Estimates, from a fitted model

Columns: ML-estimated formation enthalpy [eV/atom]; ML-estimated melting point [kelvin]; ML-estimated volume per atom [Å³ per atom]
FBr, -0.58, 250, 22
Fe0.6Co0.4S1.33, -0.55, 1300, 15.6
Cs<sub>3</sub>MoN<sub>3</sub>, -0.47, 930, 26
NdB<sub>2</sub>, -0.59, 2200, 13.1
Na<sub>16</sub>Ga<sub>4</sub>WO<sub>17</sub>, -2.01, 1200, 13.8
Sc<sub>4</sub>C<sub>5</sub>, -0.57, 2200, 12.2
ErSi<sub>13</sub>, -0.06, 1200, 19.0
ErNi6Ge6, -0.44, 1400, 13.8
HfCrO<sub>5</sub>, -2.54, 1500, 15.0
Ti<sub>4</sub>Mn<sub>2</sub>O, -0.96, 1700, 13.6
Na<sub>3</sub>AlAs<sub>2</sub>, -0.63, 1100, 24
CaH<sub>4</sub>I<sub>2</sub>Te<sub>2</sub>, -0.54, 570, 26
Ag3Hg3Pb6S2Br17, -0.71, 650, 29
Ni<sub>3</sub>Au, 0.00, 1500, 12.4
Zr0.92Hf0.08C0.87, -1.07, 3400, 13.6
B<sub>2</sub>CuAl, -0.07, 1300, 10.1
Zr<sub>2</sub>Mg, -0.05, 1400, 23
Na<sub>3</sub>Re<sub>2</sub>MoNO<sub>10</sub>, -1.82, 930, 14.8
Cs<sub>2</sub>RbCeCl<sub>6</sub>, -2.47, 1100, 38
ZnCuO2, -1.27, 1600, 10.8
TiAg<sub>2</sub>TeO<sub>6</sub>, -1.50, 1200, 12.7
Sr<sub>3</sub>S<sub>2</sub>O<sub>7</sub>, -2.58, 1300, 15.0
MnCo(SiO<sub>3</sub>)<sub>2</sub> (space group C2/c), -2.58, 1500, 10.8
K<sub>9</sub>Nd<sub>3</sub>TcBr<sub>22</sub>, -1.88, 820, 34
FeSH (space group P3m1), -0.36, 920, 12.7
CaO3Pb, -1.99, 1700, 13.7
Sr<sub>5</sub>Br<sub>3</sub>, -1.50, 1200, 38
InN<sub>2</sub>, 0.32, 1300, 11.8
Li<sub>2</sub>HfO<sub>3</sub> (lithium hafnate), -3.09, 2100, 10.2
Mn(ONa)<sub>2</sub>, -1.80, 1300, 13.0
TiTl2ZnCl8, -1.49, 580, 28
Zr3S2, -1.47, 2100, 19.1